Properties predicted by machine learning for real and hypothetical materials (not calculations).

Crystal & Symmetry & Case & Method & Remark & Result \\
\hline
SiGe(110)/trigonal SiO$_2$(01$\bar{1}$1) heterointerface & - & - & ML-r²SCAN+rVV10 with HSE06 band edges & - & VBO (SiGe − SiO$_2$) 4.25 eV \\
C$_3$H$_7$N$_3$O$_3$S(10$\bar{1}$) slab & P2$_1$/c, monoclinic & from the bulk band edges & ML-HSE06 & - & ionization potential (IP) 6.90 eV \\
BGa$_3$Se$_4$Te$_2$ & Imm2, orthorhombic & - & ML-r²SCAN+rVV10 and HSE06 & - & optical permittivity ε$_{opt}$ 7.71 \\
K4SF2 & P2/m & - & ML-r2SCAN & - & predicted energy gap 2.62 eV \\
RuAl(110)/bixbyite-structured In$_2$O$_3$(110) interface & - & - & ML-r²SCAN+rVV10 & this method failed a lab check & work of separation 2.05 J m⁻² \\
amorphous As48Se30Te22 & - & - & ML-r²SCAN+rVV10 & a learned potential made the glass & E 17.4 GPa \\
Al$_{0.75}$Ga$_{0.25}$As/In$_{0.0625}$Al$_{0.0625}$Ga$_{0.875}$As heterostructure on In$_{0.3125}$Al$_{0.6875}$As(001) & - & - & ML-HSE06 + spin-orbit coupling & this method failed a lab check & CBO (In$_{0.0625}$Al$_{0.0625}$Ga$_{0.875}$As − Al$_{0.75}$Ga$_{0.25}$As) -0.41 eV \\
CaSnO$_3$/La$_{0.5}$Bi$_{0.5}$ScO$_3$ heterostructure on K$_{0.5}$Na$_{0.5}$TaO$_3$(001) & - & - & an ML model of a dielectric-dependent hybrid + spin-orbit coupling & this method failed a lab check & VBO (CaSnO$_3$ − La$_{0.5}$Bi$_{0.5}$ScO$_3$) -1.70 eV \\
intermetallic NbAu(211) slab & P4/mmm, tetragonal & - & ML-r2SCAN & - & specific surface energy 1.98 J m⁻² \\
Ta$_5$Co$_2$S$_{11}$ (tantalum cobalt sulfide) & Pmma, orthorhombic & - & ML-r2SCAN & - & free-carrier plasma frequency 1.22 eV \\
amorphous In37Sn37Hf17Ga9 oxide & - & - & ML-r²SCAN+rVV10 & a learned potential made the glass & density (d) 7.11 g/cm³ \\
In0.25Al0.375Ga0.375As/In0.25Ga0.75As0.875Sb0.125 on InP(001) & - & - & ML-HSE06 + spin-orbit coupling & this method failed a lab check & VBO (In$_{0.25}$Al$_{0.375}$Ga$_{0.375}$As − In$_{0.25}$Ga$_{0.75}$As$_{0.875}$Sb$_{0.125}$) -0.30 eV \\
LiNd$_2$O$_8$Sr$_2$V & R$\bar{3}$m, rhombohedral & neutral oxygen vacancy, O-rich regime & ML-r2SCAN & - & E$_{form}$ 4.15 eV \\
a-Pb$_{0.51}$W$_{0.43}$Al$_{0.06}$O$_{1.89}$ & - & - & ML-r²SCAN with HSE06's shift & a learned potential made the glass; this method failed a lab check & predicted optical band gap E$_g$ from the Tauc plot 3.86 eV \\
Ac$_4$F$_2$O$_2$S$_3$ & P$\bar{3}$m1, trigonal & - & ML-r2SCAN & - & conduction-band effective mass 0.76 m0 \\
intermetallic VNiRu$_2$ & P4/mmm, tetragonal & - & ML-r2SCAN & - & predicted energy gap 0.00 eV \\
monolayer Sb2Te3 on Nb(100) & - & - & ML-r²SCAN+rVV10 & - & W$_{ad}$ (unrelaxed) 4.68 J m⁻² \\
Li14CuAtN4Cl2 & P1 & - & ML-r2SCAN & - & conduction-band effective mass 0.45 m0 \\
Cl$_4$F$_2$K$_2$Mn & C2/m, monoclinic & - & ML-r²SCAN+U & - & effective mass (holes) 1.78 m0 \\
amorphous lanthanum yttrium oxynitride (Y/(La+Y) = 0.29, N/(N+O) = 0.13) & - & - & ML-r²SCAN+rVV10 & a learned potential made the glass & E 79 GPa \\
high-temperature LiO$_8$Ta$_3$ & Pmma, orthorhombic & - & ML-r2SCAN & - & clamped-ion permittivity ε$_∞$ computed with the r2SCAN functional 4.79 \\
In$_{0.625}$Al$_{0.25}$Ga$_{0.125}$As/GaAs$_{0.125}$Sb$_{0.875}$ heterostructure on InP(001) & - & - & ML-HSE06 + spin-orbit coupling & this method failed a lab check & CBO (GaAs$_{0.125}$Sb$_{0.875}$ − In$_{0.625}$Al$_{0.25}$Ga$_{0.125}$As) 0.59 eV \\
RbCrNb$_2$O$_7$ (rubidium chromium niobium oxide) & P$\bar{1}$, triclinic & (01$\bar{1}$) face, from the bulk band edges & ML-r²SCAN+U & - & ionization potential (IP) 5.50 eV \\
ZrMo2O8 & C2/m & Co on Zr's site, in the growth that favours it most & ML-r²SCAN+rVV10 with HSE06 band edges & further charges may be stable & formation energy for E$_F$ in the middle of the band gap 1.76 eV \\